Estimates for ideal, clean interfaces

At the ML-r2SCAN+rVV10 level, the BaO-ended barium stannate (001)–calcium (001) interface (remark: this method failed a lab check: a work of adhesion's change between two substrates) shows an interfacial cleavage energy of 0.97 J m⁻².

According to ML-r2SCAN+rVV10, a B2 VTc (100)/orthorhombic Ba3P4 (010) stack (remark: this method failed a lab check: work of separation) has a work of separation (WoS) of 2.32 J m⁻².

At the ML-r2SCAN+rVV10 level, a cubic ceria (111)/hexagonal potassium arsenide (10-10) stack shows a work of separation (WoS) of 0.56 J m⁻².

According to ML-r2SCAN+rVV10, a rhombohedral nickel subsulfide (21-31)/hexagonal Zr5Al3C (10-11) stack has a work of separation (WoS) of 2.96 J m⁻².

At the ML-r2SCAN+rVV10 level, a cubic scandium trialuminide (100)/ilmenite-type calcium stannate (0001) stack (remark: this method failed a lab check: work of separation) shows a work of separation (WoS) of 0.7 J m⁻².

At the ML-r2SCAN+rVV10 level, P-62m CaP(10-10) on Fm-3m ThO2(110) shows a work of separation (WoS) of 1.16 J m⁻².

At the ML-r2SCAN+rVV10 level, a tetragonal BaNb4O6 (001)/orthorhombic silver sulfate (001) stack (remark: this method failed a lab check: work of separation) shows a work of separation (WoS) of 1.17 J m⁻².

According to ML-r2SCAN+rVV10, a tetragonal lanthanum oxyfluoride (101)/rhombohedral KPrO2 (0001) stack has a work of separation (WoS) of 0.33 J m⁻².

According to ML-r2SCAN+rVV10, a 1T-PtTe2 (0001)/hexagonal rhenium (0001) stack has a work of separation (WoS) of 1.96 J m⁻².

According to ML-r2SCAN+rVV10, a tetragonal zirconium monosulfide (001)/D03 LaMg3 (100) stack has a work of separation (WoS) of 1.22 J m⁻².

At the ML-r2SCAN+rVV10 level, a rhombohedral nickel(II) sulfide (02-21)/β-PbF2 (110) stack (remark: this method failed a lab check: work of separation) shows a work of separation (WoS) of 0.36 J m⁻².

According to ML-r2SCAN+rVV10, Imm2 Cu2SnTe3(010) on P63/mmc BaAgSb(10-10) (remark: this method failed a lab check: work of separation) has a work of separation (WoS) of 0.87 J m⁻².

According to ML-r2SCAN+rVV10, Pm-3m TiRu(110) on Pna21 LiB3O5(100) (remark: this method failed a lab check: work of separation) has a work of separation (WoS) of 1.31 J m⁻².

At the ML-r2SCAN+rVV10 level, a hexagonal zinc (0001)/cubic Li2AgSb (110) stack (remark: this method failed a lab check: work of separation) shows a work of separation (WoS) of 0.97 J m⁻².

According to ML-r2SCAN+rVV10, a monoclinic Co2Al9 (101)/tetragonal Cu2CdSiTe4 (103) stack (remark: this method failed a lab check: work of separation) has a work of separation (WoS) of 1.34 J m⁻².

At the ML-r2SCAN+rVV10 level, an α-MoGe2 (101)/cubic LaRu2 (100) stack shows a work of separation (WoS) of 3.27 J m⁻².